ML estimates for possibly hypothetical materials (not first-principles results).

ML-r²SCAN predicts that the AsB2Ti3(20-21) surface in #194 has a surface formation energy of 2.11 J/m².
ML-r²SCAN gives the Cu6In2NiTi(112) surface in #139 a meta-GGA (r2SCAN) adsorption energy for *H of -0.62 eV.
ML-DD-RSH-CAM gives substitutional nitrogen on the sulfur site in Na2PbS2 in #164 (remark: further charges may be stable) a (0/-) thermodynamic transition level above the valence band edge of 1.18 eV.
ML-r2SCAN+rVV10 gives trigonal MgCl2(0001) on top of orthorhombic KO(111) (remark: this method failed a lab check) a work of separation W_sep of 0.13 J/m².
ML-r²SCAN predicts that amorphous Zn52Si32Sc16 oxide (remark: a learned potential made the glass) has an ε(0) of 10.4.
ML-r2SCAN+rVV10 predicts that the Cs2Sb2SrYb(001) surface in #115 has a surface formation energy of 0.27 J/m².
ML-r²SCAN gives CuIrMgZn in #155 a room-temperature resistivity of 12.4 uOhm cm.
ML-r2SCAN+rVV10 gives the Bi(0001)/MgTiO3(10−14) interface (remark: this method failed a lab check) a work of separation W_sep of 0.34 J/m².
ML-r²SCAN gives CrMnZr in #74 a ΔEf of -0.02 eV atom⁻¹.
ML-r2SCAN+rVV10 gives the Al9O(10-10) surface in #156 a work function Φ of 4.14 eV.
ML-r2SCAN+rVV10 with HSE06 band edges predicts that the thortveitite-type In2Si2O7(010)/fluorite ThO2(110) interface has a ΔEv (film relative to the substrate) of -0.48 eV.
ML-r²SCAN predicts that ZnCrGaO4 in R3m (remark: without LO-TO splitting) has an ω_max(Γ) of 689 cm-1.
ML-r²SCAN gives a solid solution of mercury in gold at a temperature of 400 K a grain boundary segregation free energy of -0.28 eV.
ML-r2SCAN+rVV10 with HSE06 band edges gives the Co(0001)/single-layer ZrSe2 contact (remark: this method failed a lab check) a barrier height ΦBn of 0.27 eV.
ML-r²SCAN predicts that a solid solution of bromine in titanium at a temperature of 800 K has a grain boundary segregation free energy of -0.53 eV.
ML-r2SCAN+rVV10 gives a-Zr0.9Y0.1O1.418N0.355 (remark: a learned potential made the glass) a density of 5.50 g/cm3.
ML-r2SCAN with HSE06 band edges gives substitutional aluminum on the tin site in BaO3Sn2 in #15 (at the chemical potential limit most favorable to the defect) (remark: further charges may be stable) a defect formation energy at mid-gap of 1.99 eV.
ML-r²SCAN gives the HfSiO4/Mo3Al interface (remark: a learned potential made the glass) an unrelaxed Wad of 1.37 J/m².
ML-r²SCAN predicts that the (011) surface of C8H12BrNO3 in P1 has an IP of 5.92 eV.
ML-r²SCAN predicts that CuDyMo2O8 in #2 has a high-frequency dielectric constant of 5.46.
ML-r²SCAN gives LaYIn4O8 in P42/mmc a predicted energy band gap of 0.00 eV.
ML-r2SCAN+rVV10 with HSE06 band edges predicts that monolayer phosphorene on Hf(0001) (remark: this method failed a lab check) has a barrier height ΦBn of 0.79 eV.
ML-HSE06 predicts that Al3Na3O26SiW6 in #2 has a high-frequency dielectric constant of 3.04.
ML-r2SCAN with HSE06 band edges predicts that substitutional lithium on the beryllium site in Be2P4SiTi in #82 (remark: further charges may be stable) has a (+/0) thermodynamic transition level above the valence band edge of 0.08 eV.
ML-r²SCAN predicts that the Al2O3/IrCa3 interface (remark: a learned potential made the glass; this method failed a lab check) has an effective workfunction Φ_eff of 3.28 eV.
ML-r2SCAN+rVV10 with HSE06 band edges gives the Co(10-10)/single-layer Bi2Se3 contact (remark: this method failed a lab check) a barrier height ΦBn of -0.58 eV.
ML-r²SCAN predicts that Al3O12SbTa2 in #4 has a hole effective mass mp* of 3.5 m_e.
ML-r2SCAN+U predicts that H3MnRb in #221 (remark: without LO-TO splitting) has an ω_max(Γ) of 1227 cm-1.
ML-r²SCAN predicts that the (001) surface of GdAl2SiC in Cmcm has a surface formation energy of 1.29 J/m².
ML-HSE06+D3 predicts that F8MnSb2 in #126 has a predicted energy band gap of 5.02 eV.
ML-r2SCAN+rVV10 gives bcc Nb(110) on top of cubic MgAl2O4(100) (remark: this method failed a lab check) a work of separation W_sep of 2.40 J/m².
ML-r²SCAN gives Na/Hg site exchange in GeHgNa2Se4 in #7 (charge: 0) a formation energy of a close antisite pair of 0.50 eV.